Estimates, from a fitted model

Columns: ML-estimated atomic volume Ω [Å³ per atom]; ML-estimated shear modulus [GPa]; ML-estimated formation enthalpy [eV/atom]
Cd₂Ge₆.₉₆Hf₀.₀₄O₁₆ = 12.14, 44, -1.9
CuH₆Te₄AsO₄ = 15.94, 10, -0.58
cesium calcium aluminum nitride (Cs₃Ca₃AlN₄) = 21.9, 18, -0.75
P-3m1 TlZn2P1.9Sb0.1 = 21.0, 31, -0.21
Yb₄Sb₆Ir₇ = 19.45, 51, -0.76
YAs₄Rh₆ = 15.37, 67, -0.72
Na₃Sm₂Pb₄O₁₂F = 14.22, 43, -1.9
PrNaP₄O₁₂ = 12.99, 32, -2.8
Sr₃Br₂O₂ = 23.4, 25, -2.9
BaCd₀.₉₅Ca₀.₀₅SbF = 25.6, 21, -1.9
dysprosium cobalt germanide (Dy₃Co₂Ge₃) = 18.99, 58, -0.77
potassium strontium fluoride (KSr₂F₆) = 16.40, 20, -3.6
silver zirconium selenide (Ag₂ZrSe₃) = 23.0, 18, -0.8
BH₄O₆SeN₂Br₃ = 14.94, 7.3, -0.58
SrMnP₂O₇ = 12.64, 37, -2.8
Cu₂Cd₂SeF₆ = 14.15, 22, -1.8
Ga₂TeH₂SeO₉ = 11.65, 32, -1.5
HfH₇CN₄Cl₅ = 15.07, 6.3, -0.71
barium magnesium vanadium oxide (Ba₂MgV₂O₈) = 14.55, 39, -3.0
yttrium copper tungsten germanide (YCuW₂Ge₈) = 16.74, 90, -0.18
BaGa2Ge2 = 23.4, 30, -0.46
Br6C7Cu5OSb = 21.6, 7.1, -0.07
rubidium indium silver fluoride (Rb₂InAgF₆) (No. 225) = 17.58, 17, -2.6
YbGd₂ClO₄ = 15.97, 47, -3.6
TlBe2LiO3F2 = 10.33, 45, -2.5
Ca₂Te₄O₁₁ = 15.69, 25, -1.8
Ga₆Co₂HgH₈Cl₂ = 14.45, 17, -0.29
Na2CaGe4H8O14 = 11.15, 22, -1.7
osmium bromide (OsBr₃) = 26.7, 11, -0.36
W₂Cr₂N₂O₁₇ (No. 14) = 15.06, 14, -1.3
PtF₄C₆Br₂N₂ (No. 26) = 18.04, 4.4, -0.40
NaSiSN = 16.17, 35, -1.2